Machine-learning estimates, not calculations

1. IGZO [P2/m], nearest-neighbor Cd_In–Li_Zn pair, chemically ordered alloy: estimated hybrid DFT (HSE06) (remark: shallow levels aren't counted) transition level above valence band (0/-1) 0.64 eV